Rough figures, taken from calculations and perturbed at random

| Crystal | Symmetry | Case | Functional | Remark | Result |
|---|---|---|---|---|---|
| C-type Y2O3 | - | Al on Y's site next to N on O's site | approximate HSE06 | - | binding energy of the +2 complex 1.65 eV |
| 4H-SiC | P63mc | substitutional P on the C site adjacent to the H_i defect | approximate HSE06 | - | binding energy for E_F pinned at the conduction band's bottom 1.03 eV |
| β-Si3N4 | - | Ge_Si-V_Si pair | approximate HSE06 | Ge_Si–v_Si can rearrange into a lower defect | 0/-1 level relative to the VBM 1.52 eV |
| α-Al2O3 | - | vacant O site beside an O vacancy | approximate HSE06 | - | binding energy of the +4 complex -1 eV |